| crystal | symmetry | case | theory | remark | result |
|---|---|---|---|---|---|
| a-SiO2 covered by crystalline TaLaC2 | - | - | ML-r2SCAN | a learned potential made the glass | unrelaxed W_sep 1.83 J/m^2 |
| CrSnTaO6 | P42nm | - | ML-r²SCAN+U and HSE06 | - | low-frequency dielectric constant 17.6 |
| F-43m TaRuSb(100) on Pm-3m Ca3PN(100) | - | - | ML-r²SCAN+rVV10 with HSE06 band edges | - | valence band step from Ca3PN to TaRuSb -0.25 eV |
| FePS | P2_1/c | substitutional Se on the S site (Se_{S}), in the growth environment that most promotes this defect | ML-r²SCAN with HSE06 band edges | further charges may be stable | energy of defect formation with the Fermi level at the gap centre 0.48 eV |